Machine-learning estimates, not calculations

| crystal | theory | remark | result |
|---|---|---|---|
| cubic BaNbO$_{3}$(111)/trigonal PtSe$_{2}$(0001) stack | ML-estimated r²SCAN+rVV10 | - | work of separation (WoS) 1.88 J m-2 |
| rutile-type IrO$_{2}$(110)/hexagonal Cd(10-10) stack | ML-estimated r²SCAN+rVV10 | - | work of separation (WoS) 1.97 J m-2 |
| tetragonal TiAl(101)/orthorhombic Ca$_{3}$VN$_{3}$(010) stack | ML-estimated r²SCAN+rVV10 | this method failed a lab check: work of separation | work of separation (WoS) 1.87 J m-2 |
| Fm-3m Au(110) on R-3m NaScO2(10-14) | ML-estimated r²SCAN+rVV10 | this method failed a lab check: work of separation | work of separation (WoS) 0.78 J m-2 |
| fluorite-type PtIn$_{2}$(111)/orthorhombic BaCu$_{2}$S$_{2}$(001) stack | ML-estimated r²SCAN+rVV10 | this method failed a lab check: work of separation | work of separation (WoS) 1.49 J m-2 |
| cubic MgPd(100)/cubic ZnAl$_{2}$O$_{4}$(110) stack | ML-estimated r²SCAN+rVV10 | this method failed a lab check: work of separation | work of separation (WoS) 1.62 J m-2 |
| P21/m Pt6Si5(001) on R-3m Bi2Se3(0001) | ML-estimated r²SCAN+rVV10 | this method failed a lab check: work of separation | work of separation (WoS) 0.84 J m-2 |
| P-6m2 TaN(10-11) on P6/mmm CoSn(20-21) | ML-estimated r²SCAN+rVV10 | - | work of separation (WoS) 3.41 J m-2 |
| tetragonal PtS(101)/tetragonal Sr$_{4}$P$_{2}$O(001) stack | ML-estimated r²SCAN+rVV10 | - | work of separation (WoS) 1.2 J m-2 |
| hexagonal Hf(0001)/cubic La(111) stack | ML-estimated r²SCAN+rVV10 | - | work of separation (WoS) 2.58 J m-2 |
| P6/mmm YCo5(0001) on I4/mmm Sr4P2O(101) | ML-estimated r²SCAN+rVV10 | this method failed a lab check: work of separation | work of separation (WoS) 2.07 J m-2 |
| I4/mmm TiAl3(112) on Pnma Ca2SiO4(010) | ML-estimated r²SCAN+rVV10 | this method failed a lab check: work of separation | work of separation (WoS) 1.24 J m-2 |
| Imma BaPbO3(100) on P213 FeSi(110) | ML-estimated r²SCAN+rVV10 | - | work of separation (WoS) 3.32 J m-2 |
| TiN(001) in contact with rutile-type IrO$_{2}$(100) | ML-estimated r²SCAN+rVV10 | this method has passed no lab check, and failed one on pairs that react | interfacial cleavage energy 2.75 J m-2 |
| Fm-3m MnS(100) on I4/mmm Bi2O2Se(103) | ML-estimated r²SCAN+rVV10 | - | work of separation (WoS) 0.7 J m-2 |
| cubic ScAl$_{3}$(110)/tetragonal Mn$_{2}$Au(110) stack | ML-estimated r²SCAN+rVV10 | - | work of separation (WoS) 2.5 J m-2 |
| rutile-type IrO$_{2}$(100)/rhombohedral CaPdF$_{6}$(01-12) stack | ML-estimated r²SCAN+rVV10 | this method failed a lab check: work of separation | work of separation (WoS) 1.51 J m-2 |
| Pbam Ru5Si3(010) on Fm-3m SrO(100) | ML-estimated r²SCAN+rVV10 | this method failed a lab check: work of separation | work of separation (WoS) 1.16 J m-2 |
| cubic LaRh$_{2}$(110)/cubic Nb$_{3}$Sn(100) stack | ML-estimated r²SCAN+rVV10 | - | work of separation (WoS) 4.03 J m-2 |
| cubic YPt$_{3}$(100)/orthorhombic CsPbBr$_{3}$(010) stack | ML-estimated r²SCAN+rVV10 | this method failed a lab check: work of separation | work of separation (WoS) 1.38 J m-2 |
| cubic LaMg(110)/CuAu-type NbIr(101) stack | ML-estimated r²SCAN+rVV10 | - | work of separation (WoS) 2.91 J m-2 |
| monoclinic Nb$_{6}$C$_{5}$(110)/tetragonal Zr$_{2}$Si(211) stack | ML-estimated r²SCAN+rVV10 | - | work of separation (WoS) 4.17 J m-2 |
| monoclinic Y$_{2}$Si$_{2}$O$_{7}$(110)/rhombohedral NaLuS$_{2}$(0001) stack | ML-estimated r²SCAN+rVV10 | - | work of separation (WoS) 0.69 J m-2 |
| cubic CaS(100)/orthorhombic BaB$_{2}$Se$_{6}$(001) stack | ML-estimated r²SCAN+rVV10 | - | work of separation (WoS) 0.28 J m-2 |
| Sc(0001) in contact with calcite-type MgCO$_{3}$(10−14) | ML-estimated r²SCAN+rVV10 | this method failed a lab check: a work of adhesion's change between two substrates | interfacial cleavage energy 0.98 J m-2 |
| A15 Nb$_{3}$Te(111)/face-centered cubic Pd(111) stack | ML-estimated r²SCAN+rVV10 | - | work of separation (WoS) 4.34 J m-2 |
| tetragonal HfH$_{2}$(112)/hexagonal MnTe(10-12) stack | ML-estimated r²SCAN+rVV10 | this method failed a lab check: work of separation | work of separation (WoS) 1.3 J m-2 |
| rhombohedral KErTe$_{2}$(10-11)/hexagonal SrAgP(10-10) stack | ML-estimated r²SCAN+rVV10 | - | work of separation (WoS) 0.75 J m-2 |
| orthorhombic SrSn(010)/tetragonal LuPO$_{4}$(110) stack | ML-estimated r²SCAN+rVV10 | this method failed a lab check: work of separation | work of separation (WoS) 0.91 J m-2 |
| ε-Cu$_{15}$Si$_{4}$(100)/cubic SrS(100) stack | ML-estimated r²SCAN+rVV10 | this method failed a lab check: work of separation | work of separation (WoS) 0.95 J m-2 |
| hexagonal C(0001)/face-centered cubic Au(100) stack | ML-estimated r²SCAN+rVV10 | - | work of separation (WoS) 0.48 J m-2 |
| monoclinic CuAl(10-1)/anosovite-type Ta$_{3}$N$_{5}$(001) stack | ML-estimated r²SCAN+rVV10 | this method failed a lab check: work of separation | work of separation (WoS) 2.43 J m-2 |